Estimates, from a fitted model

Table. ML-estimated ionisation energy [eV].
RbK2As (rubidium potassium arsenide) (Fm-3m), 2.1
Cs5SiSb3, 2.2
ordered SnS0.5Se0.5, 4.9
KSn3I7 (potassium tin iodide), 5.7
GaAs0.17P0.83, 5.9
CH5N2SnCl3, 6.8
SrGeS3, 6.8
K5Mg4Sn5H4S17N, 6.2
P4Si3, 5.6
Cu1.61Li0.39SnS3 (copper lithium tin sulfide), 5.5
S0.85Te0.15, 6.2
BaAgSF, 5.0
Li6Be3Sn3P8 (lithium beryllium tin phosphide), 4.7
Ca2Mg4MoAs2P4, 4.4
BaZnClO, 5.7
Er4Br5, 4.3